compound	space group	system	theory	ΔEf [eV]
AlPdLa4	P21/m, #11	neutral aluminum vacancy defect, Al-rich limit	ML-r²SCAN	1.55
CuIn2KS4	Cmcm, #63	neutral sulfur vacancy defect, S-rich limit	ML-r²SCAN	2.35
MgGeN2	Pna21, #33	neutral germanium vacancy defect, Ge-rich limit	ML-r²SCAN	7.86
Zn6Al3Ti3C8N4	F-43m, #216	neutral nitrogen vacancy defect, N-rich limit	ML-r²SCAN	2.83